Ac₂Te₂Se [R-3m, No. 166], Ac–Te antisite pair, charge: 0 by ML-r2SCAN+rVV10 => total energy change on exchanging the positions of two nearby atoms 6.65 eV
K₆OBr₄ [Cmmm, No. 65] by ML-r2SCAN and r2SCAN+rVV10 => high-frequency dielectric constant 2.51
bilayer Ca2CuO2Br2 by ML-r2SCAN+rVV10 (remark: this method failed a lab check) => work of separation W_sep 0.274 J m⁻²
X₁-La₂SiO₅(10-1) covered by perovskite YCrO₃(110) by ML-r2SCAN+rVV10 with HSE06 band edges => ΔE_v (YCrO₃ relative to La₂SiO₅) 0.91 eV